ML-DFT-HSE06 gives non-crystalline (SiO2)0.865(Y2O3)0.065(TiO2)0.054(La2O3)0.016 (remark: a learned potential made the glass) a predicted E_g including tail states of 5.2 eV.

ML-DFT-r2SCAN predicts that non-crystalline (SrO)0.551(SiO2)0.326(Y2O3)0.124 (remark: a learned potential made the glass) has a predicted E_g including tail states of 4.0 eV.